Approximate values from a learned model for materials that may not exist (not first-principles results):

Calculations on La4RuPd (#15) with ML-r2SCAN yield an estimated band-gap energy of 0.00 eV.
With ML-HSE06, we obtain for Rb3YNp2Te6 (#12) an estimated band-gap energy of 1.65 eV.
Calculations on MnSn2I6(023) surface (#12) (from the bulk band edges) with ML-r2SCAN yield an ionization energy of 5.87 eV.
Calculations on Mg2MoN3(001) surface (#71) with ML-r2SCAN yield a work function of 3.26 eV.
Calculations on Ba0.5Sr0.5ZrO3/KTaO3 grown on Ba0.5Pb0.5TiO3(001) with an ML model of a dielectric-dependent hybrid + SOC (remark: this method failed a lab check) yield a valence band offset (Ba0.5Sr0.5ZrO3 relative to KTaO3) of -0.14 eV.
Calculations on ordered Zn0.75Hg0.25S (#160) with an ML model of a calculation of effective masses (r2SCAN on HSE06's structure, without spin-orbit coupling) yield a mean hole effective mass mh* of 0.86 m_0.
With ML-r2SCAN with HSE06's shift, we obtain for a-Y19.8Hf19.8O42.2N18.1 (remark: a learned potential made the glass; this method failed a lab check) an estimated optical band gap Eg from the Tauc plot of 3.62 eV.
Calculations on Zr3MoN6 (#146) with ML-HSE06 yield a static relative permittivity of 56.2.
Calculations on CuInS2(110) with a Cu(110) overlayer with ML-r2SCAN+rVV10 (remark: this method failed a lab check) yield an ideal work of separation of 1.69 J/m².
With ML-r2SCAN+rVV10, we obtain for PbZrO3(001) with a ThOS(001) overlayer (remark: this method failed a lab check) an ideal work of separation of 1.08 J/m².
With ML-r2SCAN, we obtain for cadmium pyroniobate (#162) a static relative permittivity of 16.2.
Calculations on Ca3Pd2Ga2 (#57) with ML-r2SCAN yield a ħω_p of 2.18 eV.
Calculations on Zn_Cu in cuprous oxide (#224) with ML-HSE06 (remark: further charges may be stable) yield a (-/0) defect level above the top of the valence band of 1.89 eV.
Calculations on LaInO3/SrTiO3 grown on Ba0.5Sr0.5Zr0.25Sn0.75O3(001) with an ML model of a dielectric-dependent hybrid + SOC (remark: this method failed a lab check) yield a conduction band offset (SrTiO3 relative to LaInO3) of -1.37 eV.
Calculations on Mg3Ru2O7 (#139) with ML-r2SCAN, from the Fermi surface yield an average plasma frequency ωp of 2.79 eV.
With ML-r2SCAN, we obtain for Sc3GaS6 (#36) a hole effective mass mh* of 0.83 m_0.